# Learned estimates of DFT results for materials that may not exist

1. MgTiInN (Cmcm), neutral magnesium monovacancy (V<sub>Mg</sub>), Mg-rich conditions: ML-r²SCAN formation energy 1.29 eV
2. Zr<sub>8</sub>O<sub>3</sub>N<sub>2</sub> (R-3m), neutral oxygen monovacancy (V<sub>O</sub>), O-rich conditions: ML-r²SCAN formation energy 5.34 eV
3. L12 CuNi<sub>3</sub>, neutral nickel monovacancy (V<sub>Ni</sub>), Ni-rich conditions: ML-r²SCAN formation energy 1.44 eV
4. Ga<sub>3</sub>IrY<sub>3</sub> (C2/m), neutral yttrium monovacancy (V<sub>Y</sub>), Y-rich conditions: ML-r²SCAN formation energy 3.27 eV
5. LaAs<sub>3</sub>Ga<sub>2</sub> (P6/mmm), neutral lanthanum monovacancy (V<sub>La</sub>), La-rich conditions: ML-r²SCAN formation energy 5.08 eV
6. Co<sub>5</sub>Sn<sub>2</sub> (C2/m), neutral cobalt monovacancy (V<sub>Co</sub>), Co-rich conditions: ML-r²SCAN formation energy 0.12 eV
7. LiSb<sub>3</sub>O<sub>8</sub> (C2/c), neutral antimony monovacancy (V<sub>Sb</sub>), Sb-rich conditions: ML-r²SCAN formation energy 10.73 eV
8. BaTi2Se5 (P-1), neutral Ba vacancy, Ba-rich: ML-r2SCAN+rVV10 formation energy 6.05 eV
9. IrSrO<sub>4</sub> (C2/c), neutral strontium monovacancy (V<sub>Sr</sub>), Sr-rich conditions: ML-r²SCAN formation energy 8.75 eV
10. Zn<sub>3</sub>Ni<sub>4</sub>Nb<sub>2</sub> (C2/m), neutral nickel monovacancy (V<sub>Ni</sub>), Ni-rich conditions: ML-r²SCAN formation energy 1.53 eV
11. SnCs<sub>4</sub>S<sub>4</sub> (P2<sub>1</sub>/c), neutral cesium monovacancy (V<sub>Cs</sub>), Cs-rich conditions: ML-r2SCAN+rVV10 formation energy 3.73 eV
12. Mn<sub>5</sub>Ca<sub>2</sub>Si<sub>2</sub>O<sub>14</sub> (P2<sub>1</sub>/m), neutral oxygen monovacancy (V<sub>O</sub>), O-rich conditions: ML-r²SCAN formation energy 2.75 eV
13. wurtz-stannite SnCdLi<sub>2</sub>S<sub>4</sub>, neutral sulfur monovacancy (V<sub>S</sub>), S-rich conditions: ML-r2SCAN+rVV10 formation energy 1.99 eV
14. Rh<sub>2</sub>Ra<sub>3</sub>C<sub>9</sub> (R-3c), neutral carbon monovacancy (V<sub>C</sub>), C-rich conditions: ML-r²SCAN formation energy 0.89 eV
15. Pt<sub>3</sub>Tl<sub>4</sub>Si (R32), neutral platinum monovacancy (V<sub>Pt</sub>), Pt-rich conditions: ML-r²SCAN formation energy 0.97 eV
16. Au<sub>3</sub>CuTi<sub>4</sub> (Pmmn), neutral copper monovacancy (V<sub>Cu</sub>), Cu-rich conditions: ML-r²SCAN formation energy 1.59 eV
17. Ce<sub>3</sub>Na<sub>2</sub>KSi<sub>3</sub>S<sub>12</sub> (P4/mmm), neutral sulfur monovacancy (V<sub>S</sub>), S-rich conditions: ML-r²SCAN formation energy 2.62 eV
18. VCoP (P21/m), neutral P vacancy, P-rich: ML-r²SCAN formation energy 3.91 eV
19. GaNiS<sub>2</sub> (R3m), neutral nickel monovacancy (V<sub>Ni</sub>), Ni-rich conditions: ML-r²SCAN formation energy 0.48 eV
20. ZnCd<sub>3</sub>Se<sub>4</sub> (P-43m), neutral cadmium monovacancy (V<sub>Cd</sub>), Cd-rich conditions: ML-r2SCAN+rVV10 formation energy 3.61 eV
21. Ga<sub>2</sub>AsP (P-4m2), neutral phosphorus monovacancy (V<sub>P</sub>), P-rich conditions: ML-r2SCAN+rVV10 formation energy 4.01 eV
22. Ca<sub>3</sub>GaAg<sub>2</sub>PAu<sub>5</sub> (P1), neutral calcium monovacancy (V<sub>Ca</sub>), Ca-rich conditions: ML-r²SCAN formation energy 3.12 eV
23. PrB2O4Cl (P21), neutral O vacancy, O-rich: ML-r²SCAN formation energy 6.12 eV
24. W<sub>2</sub>TlSbO<sub>8</sub> (P-1), neutral thallium monovacancy (V<sub>Tl</sub>), Tl-rich conditions: ML-r²SCAN formation energy 2.27 eV
25. Ir<sub>3</sub>ThKSi<sub>2</sub>B (P4/nmm), neutral silicon monovacancy (V<sub>Si</sub>), Si-rich conditions: ML-r2SCAN+rVV10 formation energy 3.41 eV
26. SrB2S4 (I4/m), neutral S vacancy, S-rich: ML-r2SCAN+rVV10 formation energy 3.44 eV
27. CrPd<sub>3</sub>O<sub>6</sub> (Cmmm), neutral palladium monovacancy (V<sub>Pd</sub>), Pd-rich conditions: ML-r²SCAN formation energy 2.27 eV
28. Hf<sub>3</sub>P (Pm-3m), neutral phosphorus monovacancy (V<sub>P</sub>), P-rich conditions: ML-r²SCAN formation energy 3.78 eV
29. LaCu3W4O12 (Im-3), neutral O vacancy, O-rich: ML-r²SCAN formation energy 5.00 eV
30. diindium pentatelluride (In<sub>2</sub>Te<sub>5</sub>) (F-43m), neutral indium monovacancy (V<sub>In</sub>), In-rich conditions: ML-r2SCAN+rVV10 formation energy 2.38 eV
31. Ag<sub>3</sub>KSe<sub>2</sub> (C2/m), neutral silver monovacancy (V<sub>Ag</sub>), Ag-rich conditions: ML-r2SCAN+rVV10 formation energy 0.36 eV
32. RbSc2Hf5N8 (P63/mmc), neutral N vacancy, N-rich: ML-r²SCAN formation energy 3.96 eV